Rough figures, taken from calculations and perturbed at random

crystal	symmetry	case	functional	remark	result
diamond cubic Si	Fd-3m	N_Si-Se_Si complex	approximate HSE06	-	neutral-state association energy 2.59 eV
4H-SiC	P63mc	vacant Si site and a single B atom replacing C side by side	approximate HSE06	B_C–v_Si(-1) can rearrange into a lower defect; B_C–v_Si can rearrange into a lower defect; v_Si can rearrange into a lower defect	binding energy of the -1 complex 1.34 eV
monoclinic ZrO2	-	nearest-neighbor pair of magnesium on the zirconium site and calcium at a zirconium site	approximate HSE06	the host may rearrange around Ca_Zr–Mg_Zr(-1); the host may rearrange around Ca_Zr–Mg_Zr(-2)	ε(-1/-2) above the valence band maximum 0.95 eV
zinc-blende BAs	-	diffusing Hf interstitials, q = +2	approximate r2SCAN	-	energy barrier for diffusion (excluding formation) (in all three dimensions) 2.75 eV
monoclinic HfO2	P21/c	empty O lattice site immediately neighbouring S substituting for O	approximate HSE06	S_O–v_O(+8) is lower with its parts further apart; S_O–v_O(+8) has rearranged away from the named sites; S_O–v_O(+8) may not be converged; the host may rearrange around S_O–v_O(+8); the host may rearrange around S_O(+6); S_O(+6) may not be converged; a level of S_O–v_O may be missing	reaction energy gain for S_O(+6) + v_O(+2) → S_O–v_O(+8) -1.62 eV
wurtzite GaN	-	first-neighbour pair formed by C at a site normally held by N and the C-on-N substitution	approximate HSE06	-	thermodynamic +2/-1 level above the valence band 1.48 eV
zinc-blende InP	F-43m	P vacancy in the first coordination shell of Mg on the In sublattice	approximate HSE06	at or just beyond a band edge in HSE06	0/-1 level, VBM-referenced 1.35 eV
CaF2	Fm-3m	mobile interstitial B with charge -1, fluorite-type, unpaired electrons: 2	approximate r2SCAN	-	diffusion barrier (in all three dimensions) 1.42 eV
wurtzite AlN	-	interstitial H atom with Ca substituting for Al as its nearest neighbour	approximate HSE06	-	binding energy (positive if they attract) (Fermi level at the valence band's top) 0.66 eV
crystalline InGaZnO4, with Ga and Zn ordered in rows	-	N at a site normally held by O paired with the Sn-on-In substitution at nearest-neighbour distance	approximate HSE06	-	E_C − ε(+1/0) 1.86 eV
In0.5Ga0.5As, with In and Ga in alternate (001) planes (the real alloy is mostly random)	-	Be-on-Ga substitution as a nearest neighbour of the Ga vacancy	approximate HSE06	Be_Ga–v_Ga(0) can rearrange into a lower defect; the host may rearrange around Be_Ga–v_Ga(0); Be_Ga–v_Ga can rearrange into a lower defect; v_Ga can rearrange into a lower defect	energy gain upon Be_Ga(-1) + v_Ga(-1) + 2 h⁺ → Be_Ga–v_Ga(0) 0.27 eV
β-Si3N4	-	nearest-neighbour pair of a single C atom replacing Si and Mg at a site normally held by Si	approximate HSE06	the host may rearrange around C_Si–Mg_Si(+1)	binding energy (positive if they attract) (C_Si(+1) + Mg_Si(0) → C_Si–Mg_Si(+1)) 2.89 eV